# ML estimates for known or invented materials

According to ML-r²SCAN with HSE06 band edges, In-site Sn in rhombohedral InF3 (space group No. 167) (remark: further charges may be stable) has a trap level Et − Ev (+1/0) of 5.60 eV. At the ML-DD-RSH-CAM level, Ga-site Si in tetragonal Ag2GaInSe4 (space group No. 82) (remark: further charges may be stable) shows a trap level Et − Ev (+1/0) of 1.59 eV. At the ML-HSE06 level, vanadium-site Ni in monoclinic Ca2V2O7 (space group No. 12) (remark: further charges may be stable) shows a trap level Et − Ev (+1/0) of 1.29 eV. At the ML-HSE06 level, La-site Zr in cubic La2O3 (space group No. 206) (remark: further charges may be stable) shows a trap level Et − Ev (+1/0) of 4.56 eV. According to ML-r²SCAN with HSE06 band edges, Sr-site Pr in trigonal Sr2Zn2O2SeS (space group No. 156) (remark: further charges may be stable; 4f levels left out) has a trap level Et − Ev (+1/0) of 3.09 eV. According to ML-r²SCAN+rVV10 with HSE06 band edges, F on Se's site in Sr6SeS5 (space group C2/m) (remark: further charges may be stable) has a trap level Et − Ev (+1/0) of 3.27 eV. According to ML-r²SCAN with HSE06 band edges, Ge-site Sb in trigonal Bi2Ge2S5 (space group No. 164) (remark: further charges may be stable) has a trap level Et − Ev (+1/0) of 1.05 eV. At the ML-DD-RSH-CAM level, interstitial O in trigonal Tl2Sn(PO4)2 (space group No. 147) (remark: further charges may be stable) shows a trap level Et − Ev (+1/0) of 2.12 eV. At the ML-r²SCAN with HSE06 band edges level, Ca-site Si in monoclinic SrCa5O6 (space group No. 12) (remark: further charges may be stable) shows a trap level Et − Ev (+1/0) of 4.05 eV. According to ML-DD-RSH-CAM, S-site Br in monoclinic PoSeS4 (space group No. 3) (remark: further charges may be stable) has a trap level Et − Ev (+1/0) of 1.16 eV. According to ML-HSE06, Cs-site Ba in monoclinic CsOH·3H2O (space group No. 14) (remark: further charges may be stable) has a trap level Et − Ev (+1/0) of 6.40 eV. At the ML-r²SCAN+rVV10 with HSE06 band edges level, interstitial H in As2S3 (space group P-1) (remark: further charges may be stable) shows a trap level Et − Ev (+1/0) of 1.34 eV. According to ML-r²SCAN with HSE06 band edges, Dy-site Hf in tetragonal DyAsS4 (space group No. 142) (remark: further charges may be stable; 4f levels left out) has a trap level Et − Ev (+1/0) of 2.11 eV. According to ML-HSE06, Ti-site Sn in tetragonal ZrTiO4 (space group No. 141) (remark: further charges may be stable) has a trap level Et − Ev (+1/0) of 0.72 eV. At the ML-HSE06 level, Sn vacancy in Sr2Sn (space group Pnma) (remark: further charges may be stable) shows a trap level Et − Ev (+1/0) of 0.55 eV. At the ML-HSE06 level, interstitial Al in cubic MgAl2S4 (space group No. 227) (remark: further charges may be stable) shows a trap level Et − Ev (+1/0) of 3.46 eV. At the ML-HSE06 level, S-site Bi in orthorhombic CuNbS3 (space group No. 62) (remark: further charges may be stable) shows a trap level Et − Ev (+1/0) of 0.49 eV. According to ML-r²SCAN+rVV10 with HSE06 band edges, S-site Cl in hexagonal GaS (space group No. 194) (remark: further charges may be stable) has a trap level Et − Ev (+1/0) of 1.64 eV. At the ML-r²SCAN+rVV10 with HSE06 band edges level, Na-site Mg in orthorhombic Na2AuSb (space group No. 63) (remark: further charges may be stable) shows a trap level Et − Ev (+1/0) of 0.66 eV. According to ML-r²SCAN+rVV10 with HSE06 band edges, Ag-site Sr in tetragonal Ag2GaAlTe4 (space group No. 82) (remark: further charges may be stable) has a trap level Et − Ev (+1/0) of 1.58 eV. At the ML-r²SCAN with HSE06 band edges level, Ag on a lattice site in orthorhombic Si (space group No. 63) (remark: further charges may be stable) shows a trap level Et − Ev (+1/0) of 0.12 eV. At the ML-r²SCAN+rVV10 with HSE06 band edges level, Co on Sb's site in Cs3Sb (space group Fm-3m) (remark: further charges may be stable) shows a trap level Et − Ev (+1/0) of 0.52 eV. At the ML-DD-RSH-CAM level, a Sn-on-P antisite in tetragonal ZnSnP2 (space group No. 122) (remark: further charges may be stable) shows a trap level Et − Ev (+1/0) of 0.27 eV. At the ML-r²SCAN+rVV10 with HSE06 band edges level, F on Te's site in MgTe (space group F-43m) (remark: further charges may be stable) shows a trap level Et − Ev (+1/0) of 2.34 eV.